Estimates for ideal, clean interfaces

We ran estimated r2SCAN+rVV10 on orthorhombic Na2PtO2 (011) on hexagonal K3Bi (0001) and found that its work of separation (WoS) is 0.7 J m-2.